Ti6Nb2Cd3O7 (space group P-31m), (10-10) facet / ML-r2SCAN meta-GGA / r2SCAN-calculated fluorine adsorption energy ΔE_F: -2.59 eV
FeNi (space group Pmma), (100) facet / ML-RPBE / E_ads(H) from RPBE: -0.47 eV
YAg7Al5 (space group Imm2), (101) surface / ML-RPBE / E_ads(H) from RPBE: -0.23 eV
Li13Ag2 (space group P-1), (010) facet / ML-r2SCAN meta-GGA / r2SCAN-calculated hydrogen adsorption energy ΔE_H: -0.71 eV
Co2SnO4 (space group Fd-3m), (100) facet / ML-RPBE / E_ads(Cl) from RPBE: -0.61 eV
La6MoO12 (space group R-3), (0001) facet / ML-RPBE / adsorption energy of OH calculated with the RPBE functional: 1.17 eV
CoSn-type PtTl, (0001) facet / ML-RPBE / E_ads(H) from RPBE: -0.36 eV
Co9Ge2Si (space group R-3m), (0001) facet / ML-r2SCAN meta-GGA / r2SCAN-calculated hydrogen adsorption energy ΔE_H: -0.60 eV